Output of a DFT surrogate for known or invented materials:

K5Mn2Tl2Te2O13 [P1, #1], Tl hopping between interstitial positions, ion charge: 3, path: the easiest by ML-HSE06 on a learned potential's paths => migration energy 0.43 eV
Ba3V2O7 [I4/mmm, #139], O vacancy (Va_O) diffusion, ion charge: -2, path: the easiest by ML-r2SCAN+U on a learned potential's paths => migration energy 0.72 eV
PbI2 [Pnma, #62], I vacancy (Vac_I) diffusion, ion charge: -1, path: the easiest by ML-HSE06 on a learned potential's paths => migration energy 0.53 eV
Nd2O3 [P-421c, #114], O vacancy (Vac_O) diffusion, ion charge: -2, path: the easiest by ML-r2SCAN on a learned potential's paths => migration energy 0.49 eV
Ca2Ag2In [C2/c, #15], Ca vacancy (Vac_Ca) diffusion, path: the easiest by ML-r2SCAN on a learned potential's paths => migration energy 0.67 eV
double perovskite Sr2DySbO6, O vacancy (Vac_O) diffusion, ion charge: -2, path: the easiest by ML-HSE06 on a learned potential's paths => migration energy 0.77 eV
Y(SH)S [P21/m, #11], S hopping between interstitial positions, path: the easiest by ML-HSE06 on a learned potential's paths => migration energy 0.62 eV
ZnTe [P63mc, #186], Zn vacancy (Vac_Zn) diffusion, ion charge: 2, path: the easiest by ML-r2SCAN on a learned potential's paths => migration energy 1.20 eV
BaSr3Zr4O12 [I4mm, #107], O vacancy (Vac_O) diffusion, ion charge: -2, path: the easiest by ML-HSE06 on a learned potential's paths => migration energy 0.59 eV
Fe3Sn [Pmmn, #59], Fe vacancy (Vac_Fe) diffusion, path: the easiest by ML-r2SCAN on a learned potential's paths => migration energy 0.75 eV
NiAg3 [Pm-3m, #221], Ag hopping between interstitial positions, path: the easiest by ML-r2SCAN on a learned potential's paths => migration energy 0.10 eV
perovskite GdTiO3, Gd vacancy (Vac_Gd) diffusion, ion charge: 3, path: the easiest by ML-r2SCAN+U on a learned potential's paths => migration energy 3.05 eV
Fe3SnSi [Pm-3m], Si migration by the interstitial mechanism, path: the easiest by ML-r2SCAN on a learned potential's paths => migration energy 0.86 eV
HgZnTe2 [R3m, #160], Hg vacancy (Vac_Hg) diffusion, ion charge: 1, path: the easiest by ML-HSE06 on a learned potential's paths => migration energy 0.97 eV
Sr3ScIrO6 [R-3c, #167], Ir vacancy (Vac_Ir) diffusion, ion charge: 2, path: the easiest by ML-r2SCAN on a learned potential's paths => migration energy 2.65 eV
YTe3 [Cmcm, #63], Y hopping between interstitial positions, path: the easiest by ML-r2SCAN+rVV10 on a learned potential's paths => migration energy 0.68 eV
PdS [P42/m, #84], Pd hopping between interstitial positions, ion charge: 2, path: the easiest by ML-HSE06 on a learned potential's paths => migration energy 0.67 eV
BaAu2B2 [I4/mmm, #139], B hopping between interstitial positions, path: the easiest by ML-r2SCAN on a learned potential's paths => migration energy 0.96 eV
Y7Au3 [P63mc, #186], Y hopping between interstitial positions, path: the easiest by ML-r2SCAN on a learned potential's paths => migration energy 0.57 eV
Hf2Mg5Zn3Se6O6 [P-4m2, #115], Mg hopping between interstitial positions, ion charge: 2, path: the easiest by ML-HSE06 on a learned potential's paths => migration energy 0.88 eV
Li2CrO4 [Pmn21, #31], Cr vacancy (Vac_Cr) diffusion, ion charge: 2, path: the easiest by ML-HSE06 on a learned potential's paths => migration energy 1.67 eV
La2Mo3O12 [C2/c, #15], La vacancy (Vac_La) diffusion, ion charge: 3, path: the easiest by ML-r2SCAN on a learned potential's paths => migration energy 1.96 eV
PbZrO3 [Amm2, #38], Pb vacancy (Vac_Pb) diffusion, ion charge: 2, path: the easiest by ML-r2SCAN on a learned potential's paths => migration energy 3.00 eV
ZnRuO4 [P2/c, #13], O vacancy (Vac_O) diffusion, ion charge: -2, path: the easiest by ML-r2SCAN on a learned potential's paths => migration energy 0.71 eV
Mg3Si2 [P4132, #213], Mg hopping between interstitial positions, path: the easiest by ML-r2SCAN on a learned potential's paths => migration energy 0.14 eV
AgInO2 [R-3m], Ag migration by the interstitial mechanism, charge: 1, path: the easiest by ML-HSE06 on a learned potential's paths => migration energy 0.03 eV
ZnO [Fd-3m, #227], Zn hopping between interstitial positions, ion charge: 2, path: the easiest by ML-HSE06 on a learned potential's paths => migration energy 0.30 eV
Mg5In2 [Ibam, #72], Mg hopping between interstitial positions, path: the easiest by ML-r2SCAN on a learned potential's paths => migration energy 0.13 eV
MgGaSi2C2 [R-3m, #166], C vacancy (Vac_C) diffusion, path: the easiest by ML-r2SCAN on a learned potential's paths => migration energy 2.41 eV
LiTaSe2 [P63/mmc, #194], Se hopping between interstitial positions, path: the easiest by ML-HSE06 on a learned potential's paths => migration energy 0.45 eV
AgMg2YS4 [I-42m, #121], Ag vacancy (Vac_Ag) diffusion, ion charge: 1, path: the easiest by ML-r2SCAN on a learned potential's paths => migration energy 1.06 eV
Sr3CaPd4O12 [P-1], Ca migration by the vacancy mechanism, charge: 2, path: the easiest by ML-HSE06 on a learned potential's paths => migration energy 2.43 eV